ML-r²SCAN predicts that RuPd2Pt5 in P6/mmm has a maximum local moment m_max of 1.44 μ_B.
ML-r²SCAN gives SrAgSc2In in Imm2 a reflectance at 633 nm of 52.7 %.